Task: estimate the ML-r2SCAN result for the V_Ta[0] defect in TaYGe (P4/nmm) (Ta-rich).
Answer: energy of formation 2.45 eV

Task: estimate the ML-r2SCAN result for a-Ta0.5Lu0.27Si0.23Ox (remark: a learned potential made the glass).
Answer: low-frequency dielectric constant 12.6

Q: What does ML-r2SCAN give for Zn at infinite dilution in Nb (niobium)?
A: The impurity solution energy relative to its pure element is -0.06 eV.

Task: estimate the ML model of a learned potential result for a-Si0.58Al0.3Ti0.06La0.06Ox.
Answer: mass density (ρ) 2.62 g/cm³